ML estimates for real and hypothetical materials (not calculations).

Crystal  Symmetry  Theory  Spin polarisation at Fermi level [%]
triclinic CuTc2Cl12  P-1  ML-r2SCAN+U+rVV10  100
tetragonal RuNiP  P4/nmm  ML-r²SCAN  -12